Learned estimates of DFT results (not first-principles results)

Within ML-r²SCAN, non-crystalline Si$_{0.76}$Ta$_{0.16}$La$_{0.08}$O$_{2.04}$ (remark: a learned potential made the glass) is found to have a formation energy of -2.99 eV/atom.
Within ML-r2SCAN+rVV10, Ca$_3$Si$_{14}$Po$_{24}$Ge$_6$Te$_{10}$ (P3m1, trigonal) is found to have a bulk modulus of 30.8 GPa.
Within ML-PBEsol, the (113) HfFe$_2$Pt$_9$ surface (P4/mmm, tetragonal) is found to have a work function of 5.22 eV.
Si$_2$Pt$_6$H$_2$S$_4$·2H$_2$O (C2/m, monoclinic) was studied in ML-r²SCAN, where its shear modulus equals 21.6 GPa.
the (131) Mg$_5$Si$_3$ surface (C2/m, monoclinic) was studied in ML-r²SCAN, where its surface energy equals 0.75 J/m².
Within ML-r2SCAN with HSE06 band edges, the vanadium vacancy in InVO$_4$ (I4$_1$/amd, tetragonal) (in the growth that favours it most) (remark: further charges may be stable) is found to have a formation energy with Fermi level in mid gap of 6.30 eV.
Within ML-r2SCAN+rVV10 with HSE06 band edges, YVO$_4$(110) (zircon structure) covered by W(110) is found to have an electron barrier of 0.38 eV.
Within ML-HSE06, B$_3$SrAl$_2$O$_9$ (P$\bar{3}$m1, trigonal) is found to have a predicted band gap of 0.00 eV.
KZnHgAs$_3$ (P2$_1$/c, monoclinic) was studied in ML-HSE06, where its predicted band gap equals 1.13 eV.
Within ML-r²SCAN, ScBiTe3 (P21/m) is found to have an electronic permittivity by r2SCAN of 12.8.
a KTaO$_3$/LaScO$_3$ heterostructure, coherently strained to (001)-oriented LSAT was studied in an ML model of a dielectric-dependent hybrid with spin–orbit coupling (remark: this method failed a lab check), where its hole barrier from the first layer into the second equals -0.35 eV.
Within ML-r2SCAN+rVV10 with HSE06 band edges, monolayer BiOI contacted by Ag(100) (remark: this method failed a lab check) is found to have an electron barrier of -0.57 eV.